Estimates for ideal, clean interfaces

Q: What does estimated r²SCAN+rVV10 give for a film of AlGaAs2(001) [zincblende (100)] on BaSnO3(110)?
A: The interface separation energy is 1.11 J/m².

Q: What does estimated r²SCAN+rVV10 give for a film of NbB2(0001) on CaTe(100) (remark: this method failed a lab check: work of separation)?
A: The interface separation energy is 1.43 J/m².